{"formula": "Ca2Zr7O16", "sg": "R-3", "xc": "ML-DFT (r2SCAN)", "optical dielectric constant calculated with r2SCAN": 4.50}
{"formula": "ZnTiO3 (zinc metatitanate)", "sg": "R-3", "case": "F(O) defect", "xc": "ML-hybrid DFT (HSE06)", "remark": "further charges may be stable", "transition level ε(+1/0) measured from the VBM [eV]": 3.90}
{"formula": "Zn3Fe4Sb3P2", "sg": "P21", "xc": "ML-DFT (r2SCAN)", "bulk elastic modulus [GPa]": 81}
{"formula": "LaY2Ag15Se12", "sg": "I-4", "xc": "ML-hybrid DFT (HSE06)", "estimated band gap [eV]": 1.09}
{"formula": "Ia-3 La2O3(110) on F-43m BeTe(110)", "xc": "ML-r2SCAN+rVV10 with HSE06 band edges", "VBO (La2O3 relative to BeTe) [eV]": -2.45}
{"formula": "Ag2AlGaTe4", "sg": "I-4", "xc": "ML-r2SCAN+rVV10", "lattice contribution to the thermal conductivity at 300 K (directional average, single isotope per element, r2SCAN + BTE) [W/(m K)]": 1.57}
{"formula": "MgPuF6", "sg": "C2/m", "case": "T = 300 K", "xc": "ML-r2SCAN+U", "isotope-pure lattice thermal conductivity (LTC) [W/(m K)]": 3.3}
{"formula": "amorphous Si52Sr40Sc8 oxide", "xc": "ML-DFT (r2SCAN)", "remark": "a learned potential made the glass", "energy of formation [eV atom⁻¹]": -3.18}